Surrogate-model predictions

Calculations on the Cu<sub>Ga</sub>–Ni<sub>i</sub> complex in wurtzite GaN with ML-estimated HSE yield a binding energy of the complex ((Cu<sub>Ga</sub>-Ni<sub>i</sub>)<sup>+1</sup> from Cu<sub>Ga</sub><sup>-1</sup> + Ni<sub>i</sub><sup>+2</sup>, > 0 is attractive) of 1.88 eV.

Calculations on the Be<sub>Si</sub>–Fe<sub>i</sub> complex in Si-I with ML-predicted HSE yield a binding energy of the complex ((Be<sub>Si</sub>-Fe<sub>i</sub>)<sup>0</sup> from Be<sub>Si</sub><sup>-2</sup> + Fe<sub>i</sub><sup>+1</sup> + h⁺, > 0 is attractive) of 1.56 eV.

Calculations on the Ca<sub>Ga</sub>–Mg<sub>Ga</sub> complex in zinc-blende GaAs with ML-predicted HSE yield a binding energy of the complex ((Ca<sub>Ga</sub>-Mg<sub>Ga</sub>)<sup>-2</sup> from Ca<sub>Ga</sub><sup>-1</sup> + Mg<sub>Ga</sub><sup>-1</sup>, > 0 is attractive) of -0.33 eV.

With ML-HSE, we obtain for the Sc<sub>In</sub>–K<sub>i</sub> complex in zinc-blende InP a binding energy of the complex ((Sc<sub>In</sub>-K<sub>i</sub>)<sup>+1</sup> from Sc<sub>In</sub><sup>0</sup> + K<sub>i</sub><sup>+1</sup>, > 0 is attractive) of 0.08 eV.

With surrogate HSE, we obtain for the Y<sub>Zr</sub>–Zn<sub>Hf</sub> complex in monoclinic ZrHfO<sub>4</sub> (Pc) (an ordered alloy) a binding energy of the complex (n-type limit, E<sub>F</sub> = E<sub>c</sub>, > 0 is attractive) of -0.32 eV.

Calculations on Cl on O's site next to interstitial Co in α-quartz GeO2 (P3121) with ML-HSE yield a binding energy of the complex (n-type limit, E<sub>F</sub> = E<sub>c</sub>, > 0 is attractive) of 1.22 eV.

With surrogate HSE, we obtain for Al on Si's site next to interstitial Cu in zinc-blende SiGe (F-43m) (an ordered alloy) a binding energy of the complex (neutral pair from neutral constituents, > 0 is attractive) of 1.57 eV.

With ML-estimated HSE, we obtain for a defect pair of a substitutional Te atom and interstitial vanadium in diamond-cubic Ge a binding energy of the complex ((Te<sub>Ge</sub>-vanadium<sub>i</sub>)<sup>+3</sup> from Te<sub>Ge</sub><sup>+2</sup> + vanadium<sub>i</sub><sup>+1</sup>, > 0 is attractive) of -0.29 eV.

With ML-predicted HSE, we obtain for As on O's site next to a vacancy of O in alpha-quartz SiO2 (P3221) a binding energy of the complex ((As<sub>O</sub>-Vac<sub>O</sub>)<sup>-1</sup> from As<sub>O</sub><sup>-1</sup> + Vac<sub>O</sub><sup>0</sup>, > 0 is attractive) of 1.08 eV.

With ML-predicted HSE, we obtain for the Re<sub>Ca</sub>–Y<sub>Ca</sub> complex in fluorite CaF<sub>2</sub> a binding energy of the complex (n-type limit, E<sub>F</sub> = E<sub>c</sub>, > 0 is attractive) of 0.44 eV.

With ML-HSE, we obtain for K on Sc's site next to interstitial Fe in cubic Sc2O3 (Ia-3) a binding energy of the complex (n-type limit, E<sub>F</sub> = E<sub>c</sub>, > 0 is attractive) of 0.2 eV.

Calculations on the Be<sub>Ga</sub>–Sn<sub>Ga</sub> complex in GaSb-I with ML-predicted HSE yield a binding energy of the complex (neutral pair from neutral constituents, > 0 is attractive) of 1 eV.

With ML-estimated HSE, we obtain for the Be<sub>Hf</sub>–Te<sub>O</sub> complex in baddeleyite-type HfO<sub>2</sub> a binding energy of the complex ((Be<sub>Hf</sub>-Te<sub>O</sub>)<sup>+6</sup> from Be<sub>Hf</sub><sup>0</sup> + Te<sub>O</sub><sup>+6</sup>, > 0 is attractive) of 5.06 eV.

Calculations on the Ge<sub>La</sub>–Ni<sub>i</sub> complex in rhombohedral perovskite AlLaO<sub>3</sub> with surrogate HSE yield a binding energy of the complex ((Ge<sub>La</sub>-Ni<sub>i</sub>)<sup>+5</sup> from Ge<sub>La</sub><sup>+1</sup> + Ni<sub>i</sub><sup>+4</sup>, > 0 is attractive) of 0.74 eV.

Calculations on the Ga<sub>Zn</sub>–Ge<sub>Zn</sub> complex in monoclinic ZnGaInO<sub>4</sub> (P2/m) (an ordered alloy) with surrogate HSE yield a binding energy of the complex (neutral pair from neutral constituents, > 0 is attractive) of -0.71 eV.

With estimated HSE, we obtain for the Vac<sub>In</sub>–Cr<sub>i</sub> complex in bixbyite In<sub>2</sub>O<sub>3</sub> a binding energy of the complex (neutral pair from neutral constituents, > 0 is attractive) of 5.09 eV.